Rough figures, taken from calculations and perturbed at random

Crystal  Symmetry  System  Method  Remark  Binding energy of the pair in charge state +3 [eV]
monoclinic HfO2  P21/c  substitutional N on the O site with Sr at a site normally held by Hf as its nearest neighbour  approximate HSE06  the host may rearrange around N_O(+3); the host may rearrange around Sr_Hf(0)  3.08